Machine-learning estimates, not calculations

Crystal & Method & Remark & Work of separation W_sep [J/m²] \\
\hline
orthorhombic GeAsSe(001)/cubic PrN(100) & ML-r²SCAN+rVV10 & - & 0.53 \\
Li(110) on Ti-ended aluminium diboride-structured TiB₂(0001) & ML-r²SCAN+rVV10 & this method has passed no lab check, and failed one on pairs that react & 2.23 \\
P4/nmm PrOCl(001) on F-43m CdTe(100) & ML-r²SCAN+rVV10 & - & 0.21 \\
orthorhombic Co₂Si(001)/cubic Laves phase YNi₂(110) & ML-r²SCAN+rVV10 & - & 4.56 \\
rock-salt LiF(100)/cubic TiCoSb(110) & ML-r²SCAN+rVV10 & - & 0.47 \\
TiO₂(110) (P4₂/mnm)/monoclinic SrAl₄O₇(001) & ML-r²SCAN+rVV10 & - & 2.26 \\
tetragonal Ni₃P(110)/anti-ThCr2Si2-type Gd₂BiO₂(103) & ML-r²SCAN+rVV10 & - & 1.49 \\
antiperovskite Ti₃InN(110)/cubic Mg₂Sn(110) & ML-r²SCAN+rVV10 & this method failed a lab check: work of separation & 2.28 \\